MgGa2C2 (P-3m1), Li_Mg
functional: ML-DD-RSH-CAM
remark: further charges may be stable
transition level above valence band (0/-1): 0.0 eV

Pa2CoC2 (I4/mmm)
functional: ML-DFT-PBEsol
predicted band gap: 0.0 eV